crystal & symmetry & method & vibrational free energy at 200 K [meV/atom] \\
\hline
Mn$_{2}$Ni$_{5}$As$_{3}$ & Cmc2$_{1}$ & ML-DFT (r2SCAN) & 10 \\